Sc3P2As (Immm) was studied in ML-DFT (r2SCAN), where its shear elastic modulus equals 69 GPa. Within ML-hybrid DFT (HSE06), Ni_Ga in AgGaSiS4 (I-4, #82) (remark: further charges may be stable) is found to have a (0/-1) CTL above the VBM of 0.75 eV. 1L MoSSe (Se side down) on a Tl(10-10) electrode was studied in ML-r²SCAN+rVV10, where its unrelaxed W_sep equals 0.41 J/m2. Amm2 BaTiO3(100) on R-3m SrCN2(11-20) was studied in ML-r²SCAN+rVV10 with HSE06 band edges, where its valence-band edge of BaTiO3 above that of SrCN2 equals -1.18 eV. Within ML-DFT (r2SCAN), the Al2Zn6In3Ag9(001) surface (I4mm, #107) is found to have a vacuum work function of 4.24 eV. Within ML-DFT (PBEsol), V8Al3 (Immm, #71) is found to have a ρ(300 K) of 127 μΩ·cm. Within ML-r²SCAN+rVV10 with HSE06 band edges, the TiN(001)/Sr-terminated SrSnO3(010) (orthorhombic perovskite type) interface is found to have an n-type barrier height of -0.36 eV. NaBe2AlO4 (Cmme, #67) was studied in ML-DD-r²SCANH with spin-orbit coupling, where its predicted band gap equals 9.06 eV.